Estimates, from a fitted model

# ML-estimated heat conductivity [W/(m K)]; ML-estimated rigidity [GPa]
O7S5Sb8 1.93 21
EuS3 2.49 25
N6OOs2Sr6 2.30 40
BiLi3S3 0.93 18
K3Pb6S3Se7V 0.423 10
In3NbO7 2.08 71
CdN 7.8 43
Ba0.9Sr0.1Te 2.55 19
Cl12CuRb4Sb2 0.477 7.7
AsP0.96N0.04 6.1 22
HfTe1.5S0.5 2.28 22
Bi2FeSe4 (space group No. 227) 0.97 15
CaFe4P12 9.2 110
Cu0.75Ag0.2As0.15In0.85Te2 1.28 17
Zr0.8Ti0.2CoSb 11.6 80
PPtS 8.5 53